Estimates only: a machine-learned model predicted what each named method would give, and no value below is a calculation or measurement. Some random noise has been added.

ML-estimated r2SCAN puts the interfacial segregation energy (energy at the preferred interface site, taking the semiconductor interior as zero) for one boron atom in an interstitial position in the interfacial region of Yb3Ge5 (AlB2 type with ordered vacancies)/Si(111) (remark: an idealized interface) at -1.6 eV.
This section concerns a single copper interstitial attached to a single S4V defect in silicon-I, whose incremental binding energy (separate cluster and interstitial minus the combined complex, all neutral) in ML-estimated HSE06 is 0.9 eV.
Going by ML-estimated r2SCAN+rVV10, the work of separation (relaxed separated slabs minus the joined interface, per unit area, with the impurity on its preferred side) for the Pt3Sn(111)-on-O-terminated PdCoO2(0001) interface carrying fluorine impurities at 4.5e14 cm⁻² (remark: this method has passed no lab check, and failed one on pairs that react) should be 1.2 J m-2.
According to ML-estimated r2SCAN+rVV10, the work of separation after relaxation for the V(110)/K-terminated KMgF3(001) interface after the addition of 8.5 atoms/nm² of manganese (remark: this method failed a lab check: a work of adhesion's change between two substrates) equals 0.30 J m-2.
[ML-estimated HSE06] The association energy (> 0 is attractive) for neutral defects for a pair made of P-site Se and Ga-site Ru (Se_P–Ru_Ga) in gallium phosphide (GaP) is 0.36 eV.
With the ML-estimated r2SCAN functional, the segregation energy (minimum dopant energy over interface sites minus its energy within the semiconductor) for the Si_Ge substitutional defect placed at the Pt (fcc)-on-Ge(001) interface (remark: an idealized interface) works out to -0.6 eV.
Evaluating the interface segregation energy for one tungsten atom in an interstitial position at an interface site in the LaGe/SiGe(001) stack (remark: an idealized interface) with ML-estimated r2SCAN gives -1.56 eV.
Applied to a substitutional boron atom at the interface that Si(111) forms with W (bcc) (remark: an idealized interface), ML-estimated r2SCAN gives the dopant segregation energy (best interface site relative to the semiconductor interior, negative if the interface is preferred) as -0.36 eV.
In ML-estimated r2SCAN, the interface segregation energy (referenced to the dopant inside the semiconductor, negative if the best interface site attracts it) associated with PtAl2 on Ge(001) with a single zirconium interstitial at the interface (remark: an idealized interface) is about -3.30 eV.
The ML-estimated HSE06 value of the binding energy (isolated defects minus complex) for neutral defects for the Se_Si–P_Ge pair in zinc-blende SiGe (F-43m, an ordered alloy) is about 1.0 eV.
As for interstitial platinum at the interface between PtSi and Ge(111) (remark: an idealized interface), the best-site segregation energy with ML-estimated r2SCAN comes out at -2.0 eV.
Evaluating the energy of segregation (dopant at the optimal interface site minus dopant in the semiconductor) for zinc at an interstitial site at the buried interface of Sn0.6Zn0.4O1.6-covered Si(001) (remark: an idealized interface; a learned potential made the glass) with ML-estimated r2SCAN gives -2.59 eV.
Evaluating the segregation energy per atom (most stable interface position minus a position inside the semiconductor) for a single sodium interstitial at the interface of Ge(111) with an overlayer of Nb3Ge (remark: an idealized interface) with ML-estimated r2SCAN gives -0.8 eV.
Within ML-estimated HSE06, the interstitial trapping energy for the Zn2V complex in diamond-cubic Ge (Fd-3m) with a single molybdenum interstitial attached (remark: all defects neutral) comes to 2.4 eV.
The ML-estimated r2SCAN prediction for the interfacial dopant segregation energy of an interface between Gd and SiGe(110) containing interstitial palladium (remark: an idealized interface) is about -3.4 eV.
System: Lu0.8Ti0.2O1.6 on Si(001) with magnesium on the Si sublattice at the interface (remark: an idealized interface; a learned potential made the glass); functional: ML-estimated r2SCAN; segregation energy (final minus initial energy as the dopant leaves the semiconductor interior for the best interface site): about -1.46 eV.
Entry for an interstitial scandium atom at the interface of Y5Ge3 on Si(001) (remark: an idealized interface): ML-estimated r2SCAN segregation energy (final minus initial energy as the dopant leaves the semiconductor interior for the best interface site) = -2.1 eV.
ML-estimated HSE06 binding energy Eb for neutral pair from neutral constituents (energy cost of separating the pair) for the P_O–Ta_i complex in monoclinic IGZO (InGaZnO4) (P2/m, No. 10, chemically ordered alloy): about 2.7 eV.
